Output of a DFT surrogate (not calculations).

compound; symmetry; system; theory; energy to exchange two nearby atoms [eV]
Pr9Sc3S12N4; I213; N and S on each other's sites, charge: 0; ML-DFT-r2SCAN; 2.08
orthorhombic Bi₂O₂(SO₃); Aem2, #39; pair of Bi_S and S_Bi antisite defects, charge: 0; ML-r²SCAN+rVV10; 2.31
triclinic Sc₈AlCo₂Cu₂Pd₃; P-1, #2; pair of Al_Pd and Pd_Al antisite defects, charge: 0; ML-DFT-r2SCAN; 0.10
hexagonal Al₄Co₆PdO; P6₃/mmc, #194; pair of Pd_O and O_Pd antisite defects, charge: 0; ML-DFT-r2SCAN; 1.58
Co3AuC; Pm-3m; Co and Au on each other's sites, charge: 0; ML-DFT-r2SCAN; 1.86
triclinic Na₂Sr₂UO₂S₄; P-1, #2; pair of Sr_Na and Na_Sr antisite defects, charge: 0; ML-DFT-r2SCAN; 0.54
rhombohedral RbLaO₂; R-3m, #166; pair of La_Rb and Rb_La antisite defects, charge: 0; ML-DFT-r2SCAN; 2.25
hexagonal SrMgZn; P-62m, #189; pair of Zn_Mg and Mg_Zn antisite defects, charge: 0; ML-DFT-r2SCAN; 0.28
zinc-blende LaN; -; pair of La_N and N_La antisite defects, charge: 0; ML-DFT-r2SCAN; 8.42
LaNiAs; P63/mmc; La and Ni on each other's sites, charge: 0; ML-DFT-r2SCAN; 5.66
Y5Pb3; P63/mcm; Pb and Y on each other's sites, charge: 0; ML-DFT-r2SCAN; 4.08
orthorhombic La₅Ni₂Ir₃; Cmcm, #63; pair of Ir_Ni and Ni_Ir antisite defects, charge: 0; ML-DFT-r2SCAN; 0.31
hexagonal KHf₂N₃; P6₃/mmc, #194; pair of Hf_K and K_Hf antisite defects, charge: 0; ML-DFT-r2SCAN; 5.14
tetragonal CuGaAlO₄; P4₁22, #91; pair of Al_Ga and Ga_Al antisite defects, charge: 0; ML-DFT-r2SCAN; -0.14
Sr4Ga4Te10As4S3; Ama2; Sr and Te on each other's sites, charge: 0; ML-DFT-r2SCAN; 2.37
Y2Rh4GaSi3; P-4m2; Ga and Si on each other's sites, charge: 0; ML-DFT-r2SCAN; -0.10
ZnAl2O4; Fd-3m; Al and Zn on each other's sites, charge: 0; ML-r²SCAN+U; 0.86
cubic Sc₁₂Fe₆Sn; Im-3, #204; pair of Fe_Sc and Sc_Fe antisite defects, charge: 0; ML-DFT-r2SCAN; 2.12
monoclinic LiGeTaO₅; C2/c, #15; pair of Ge_Ta and Ta_Ge antisite defects, charge: 0; ML-DFT-r2SCAN; 1.25
Cu2Sb3; R-3c; Sb and Cu on each other's sites, charge: 0; ML-r²SCAN+rVV10; 1.76
cubic Ru₂VIn; Fm-3m, #225; Ru–V exchange defect, charge: 0; ML-DFT-r2SCAN; 1.15
rhombohedral AgInO₂; R-3m, #166; pair of In_Ag and Ag_In antisite defects, charge: 0; ML-DFT-r2SCAN; 3.54
orthorhombic TlH₂SCl; Pmma, #51; pair of S_Tl and Tl_S antisite defects, charge: 0; ML-r²SCAN+rVV10; 2.15
rhombohedral GaAs₃; R3m, #160; pair of As_Ga and Ga_As antisite defects, charge: 0; ML-r²SCAN+rVV10; 0.96